| formula | theory | remark | work per unit area to separate the interface without relaxation [J m⁻²] |
|---|---|---|---|
| Y3Ru on amorphous Al2O3 with 4.5 O/nm² between them | ML-r²SCAN | a learned potential made the glass | 3.21 |
| amorphous Al2O3/crystalline MoVN2 interface, interfacial oxygen 7 nm⁻² | ML-r²SCAN | a learned potential made the glass | 2.76 |
| amorphous Al2O3/Rh3Hf interface, interfacial oxygen 2 nm⁻² | ML-r²SCAN | a learned potential made the glass | 2.57 |
| MoGa on amorphous HfO2 | ML-r²SCAN | a learned potential made the glass | 0.97 |